Neural-network predictions for known or invented materials (not first-principles results):

| formula | symmetry | functional | free-carrier plasma frequency [eV] |
|---|---|---|---|
| Nd₂Ni₁₂Si₇ | P-6 | ML-r2SCAN | 2.4 |
| Ni₉Ir₄Pt₂Rh₃ | Cmmm | ML-r2SCAN | 4.6 |
| AgAu₃In | P2₁/m | ML-r2SCAN | 7.2 |
| Hg₄As₃ | I-43d | ML-r2SCAN | 3.4 |